Estimates, from a fitted model

# ML-estimated index of refraction; ML-estimated Debye characteristic temperature [K]
InZnNO = 2.37 393
Ca1.2Fe0.8CoO4 = 2.33 495
K3Tc2Cl3O16 = 1.74 231
KCe(WO4)2 = 1.99 318
Ca3Co2(SiO4)3 (Ia-3d) = 1.86 728
Li2Mn2S3O12 = 1.58 443
BaTe0.1S0.9 = 2.21 230
Cu2GeF6 = 1.56 285